ML-r²SCAN with HSE06 band edges predicts that interstitial O in P4O10 (I-43m) (in the growth that favours it most) (remark: further charges may be stable) has a formation energy with Fermi level in mid gap of 2.14 eV.
ML-r²SCAN with HSE06 band edges gives Fe on Np's site in TlNpO4 (Pbcm) (in the growth that favours it most) (remark: further charges may be stable) a formation energy with Fermi level in mid gap of 2.20 eV.
ML-r²SCAN with HSE06 band edges predicts that chlorine substituting for oxygen in rhombohedral CaAl2O(BO3)2 (R32) (Δμ at the growth limit of lowest defect ΔHf) (remark: further charges may be stable) has a formation energy with Fermi level in mid gap of 1.58 eV.
ML-r²SCAN with HSE06 band edges predicts that magnesium substituting for yttrium in rhombohedral Y6MoO12 (R-3) (Δμ at the growth limit of lowest defect ΔHf) (remark: further charges may be stable) has a formation energy with Fermi level in mid gap of 1.29 eV.
ML-r²SCAN with HSE06 band edges predicts that an iridium monovacancy in triclinic IrN3O9 (P-1) (Δμ at the growth limit of lowest defect ΔHf) (remark: further charges may be stable) has a formation energy with Fermi level in mid gap of 1.33 eV.
ML-r²SCAN with HSE06 band edges predicts that antisite strontium on the scandium sublattice in orthorhombic SrSc2SiO6 (P212121) (Δμ at the growth limit of lowest defect ΔHf) (remark: further charges may be stable) has a formation energy with Fermi level in mid gap of 0.48 eV.
ML-r²SCAN+rVV10 with HSE06 band edges predicts that arsenic substituting for oxygen in orthorhombic V2O5 (Pmmn) (Δμ at the growth limit of lowest defect ΔHf) (remark: further charges may be stable) has a formation energy with Fermi level in mid gap of 2.12 eV.
ML-r²SCAN+rVV10 with HSE06 band edges predicts that a selenium monovacancy in rhombohedral In3AsSe3 (R3m) (Δμ at the growth limit of lowest defect ΔHf) (remark: further charges may be stable) has a formation energy with Fermi level in mid gap of 0.92 eV.
ML-r²SCAN with HSE06 band edges predicts that a tungsten monovacancy in rhombohedral Sr3WO6 (R-3) (Δμ at the growth limit of lowest defect ΔHf) (remark: further charges may be stable) has a formation energy with Fermi level in mid gap of 7.29 eV.
ML-r²SCAN with HSE06 band edges gives gallium substituting for sulfur in monoclinic Sr2P2S6 (P21/c) (Δμ at the growth limit of lowest defect ΔHf) (remark: further charges may be stable) a formation energy with Fermi level in mid gap of 2.60 eV.
ML-r²SCAN+rVV10 with HSE06 band edges gives N on Se's site in Ba2SiSe4 (P21/m) (in the growth that favours it most) (remark: further charges may be stable) a formation energy with Fermi level in mid gap of 2.38 eV.
ML-r²SCAN+rVV10 with HSE06 band edges predicts that Se on Al's site in Al5Ag5Te2Se3S5 (Pna21) (in the growth that favours it most) (remark: further charges may be stable) has a formation energy with Fermi level in mid gap of 2.14 eV.